AlGaRhPd (Pmmm) by ML-DFT-r2SCAN → ρλ along the worst axis 13 ×10⁻¹⁶ Ω m²
RuNiZr2 (P4/mmm) by ML-DFT-r2SCAN → ρλ along the worst axis 19 ×10⁻¹⁶ Ω m²
Mo3TiSb2As2 (P3m1) by ML-DFT-r2SCAN → ρλ along the worst axis 34 ×10⁻¹⁶ Ω m²
Mn6PbSn (P-6m2) by ML-DFT-r2SCAN → ρλ along the worst axis 26 ×10⁻¹⁶ Ω m²
Pd11Ti4YCa3 (P-42m) by ML-DFT-r2SCAN → ρλ along the worst axis 28 ×10⁻¹⁶ Ω m²
CaZn2GeAl (I4mm) by ML-DFT-r2SCAN → ρλ along the worst axis 46 ×10⁻¹⁶ Ω m²
V2Co9Zn (P4/mmm) by ML-DFT-r2SCAN → ρλ along the worst axis 21 ×10⁻¹⁶ Ω m²
YAu6In2 (C2/m) by ML-DFT-r2SCAN → ρλ along the worst axis 21 ×10⁻¹⁶ Ω m²
Ga2InSc6 (Immm) by ML-DFT-r2SCAN → ρλ along the worst axis 66 ×10⁻¹⁶ Ω m²
YPtIn5 (P-1) by ML-DFT-r2SCAN → ρλ along the worst axis 22 ×10⁻¹⁶ Ω m²
Mg3Ba2N5 (Ibam) by ML-DFT-r2SCAN → ρλ along the worst axis 120 ×10⁻¹⁶ Ω m²
Ho3Mg3Pt2Au (P-62m) by ML-DFT-r2SCAN → ρλ along the worst axis 26 ×10⁻¹⁶ Ω m²